Formula; Symmetry; System; Method; Remark; Result
Co2PtZn9; P4/mmm; -; ML-r2SCAN meta-GGA; -; unscreened plasma frequency 3.92 eV
Lu2GeO5; C2/c; -; ML-r2SCAN meta-GGA; without LO-TO splitting; highest phonon wavenumber at q = 0 (without LO–TO splitting) 848 cm⁻¹
interface of SrGeO3 with AgTaO3 grown on SrZr0.25Hf0.75O3(001); -; -; an ML model of a dielectric-dependent hybrid + SOC; this method failed a lab check; barrier height for holes going from SrGeO3 to AgTaO3 -0.15 eV
RbLi3Re4Te3MoO28; Cmc21; -; ML-r²SCAN+U; -; electron effective mass m* 6.6 m_e
LaTe/F-terminated diamond(001); -; -; ML-r2SCAN meta-GGA; -; interface energy per unit area -3.27 J m-2
Ru2Pt; I4/mmm; -; ML-r2SCAN meta-GGA; -; shear modulus 178 GPa
non-crystalline Sb-Ti-S-Si (31 at.% Ti, 24 at.% S and 5 at.% Si, balance Sb); -; -; ML-r²SCAN+rVV10; a learned potential made the glass; elastic modulus 52.1 GPa
FeN3NiSi3Sr2Ti5; P4/nmm; -; ML-r2SCAN meta-GGA; -; ΔHf -1.10 eV/atom
non-crystalline indium yttrium tungsten silicon oxide (In0.43Y0.31W0.16Si0.1O1.79); -; -; ML-r²SCAN+rVV10; a learned potential made the glass; elastic modulus 92 GPa
CuF2O2Rb3; Cmmm; -; ML-r²SCAN+rVV10; -; mh* 4.7 m_e
interface of NaSbO3 with NaSbO3 grown on SrTiO3(001); -; -; an ML model of a dielectric-dependent hybrid + SOC; this method failed a lab check; barrier height for electrons going from the first layer to the second layer -0.05 eV
GaLuO6SiSr; P2_1/c; gallium antisite on the lutetium site; ML-HSE06 hybrid DFT; further charges may be stable; (+/0) level relative to the valence band maximum 0.71 eV
As3GeNa5; P2_1/c; substitutional antimony on the germanium site; ML-r²SCAN with HSE06 band edges; further charges may be stable; (0/−) level relative to the valence band maximum 0.98 eV
As6Ba3CeTh2; C2/m; -; ML-r2SCAN meta-GGA; -; electron effective mass m* 14.2 m_e
O10Pb2Sr2Ti3; Fmm2; -; ML-r2SCAN meta-GGA; -; mh* 0.95 m_e
Ga3RhRu2Zr3; P-62m; neutral vacant ruthenium site, at the Ru-rich extreme; ML-r2SCAN meta-GGA; -; energy of formation 1.49 eV
Cu7Ge6Hf4(211) slab; Im-3m; -; ML-r2SCAN meta-GGA; -; r²SCAN adsorption energy of S -2.67 eV
hafnium triselenide; P2_1/m; substitutional fluorine on the selenium site; ML-HSE06 hybrid DFT; further charges may be stable; (+/0) level relative to the valence band maximum 0.94 eV
Cd2Fe2O5; Pnma; Cd and Fe on each other's sites, charge: 0; ML-r²SCAN+U; -; formation energy of a pair of neighbouring anti-site defects 1.20 eV
non-crystalline Se-Ta-Sb (25 at.% Ta and 6 at.% Sb, balance Se); -; -; ML-HSE06 hybrid DFT; a learned potential made the glass; predicted band gap excluding tail states 2.08 eV
Ge2S5Y2; P4/mmm; -; ML-r2SCAN meta-GGA; -; predicted Eg 0.00 eV
InSc2Te; Cmcm; -; ML-HSE06 hybrid DFT; -; predicted Eg 0.00 eV
AgCu3Mg3Y6; Pnma; -; ML-r2SCAN meta-GGA; -; unscreened plasma frequency 2.11 eV
GeMg3O12Ta3(001) slab; P4_2/mnm; from the bulk band edges; ML-HSE06 hybrid DFT; -; ionization potential (IP) 5.06 eV
interface of InAsP (P content 93.75%) with In0.875Ga0.125As0.375P0.625 grown on In0.5Ga0.5As(001); -; -; ML-HSE06 + SOC; this method failed a lab check; barrier height for holes going from InAs0.0625P0.9375 to In0.875Ga0.125As0.375P0.625 -0.16 eV
Fd-3m SrPd2(100)/P4_2/nmc ZrO2(100) interface; -; -; ML-r²SCAN+rVV10; this method failed a lab check; W_sep 1.47 J m-2
C12Cu3HgN12Sn2; P-43m; neutral vacant copper site, at the Cu-rich extreme; ML-r2SCAN meta-GGA; -; energy of formation 1.66 eV
Hf5LaN3; P3m1; -; ML-r2SCAN meta-GGA; -; shear modulus 87 GPa
K3BaSc4AsSe7; Cm; -; ML-DD-r²SCANH with spin-orbit coupling; -; predicted Eg 1.74 eV
Zr4BN3; Pm-3m; (100) surface; an ML model of the study of adsorption in HSE06+D4 (starting from r²SCAN's structures); -; CO adsorption energy (HSE06+D4) -1.58 eV
SrSn4Se5; I4/m; temperature: 300; ML-r²SCAN+rVV10; -; average LTC at 300 K excluding isotope scattering, from r2SCAN Boltzmann transport calculations 1.20 W m-1 K-1
non-crystalline ZrScSiON (28.5 at.% Zr, 8.9 at.% Sc, 1.2 at.% Si, 39.4 at.% O and 22.1 at.% N); -; -; ML-r²SCAN with HSE06's shift; "a learned potential made the glass; this method failed a lab check"; predicted optical band gap (Tauc) 3.32 eV